Surrogate-model predictions

surrogate r2SCAN+rVV10 gives Fd-3m LaRu2(111) on P4/mcc NbTe4(111) a work of separation (WoS) of 2.44 J/m^2. surrogate r2SCAN+rVV10 gives a film of P6/mmm NbB₂ (101̄1) on P6̄m2 WC (101̄1) a work of separation (WoS) of 3.62 J/m^2.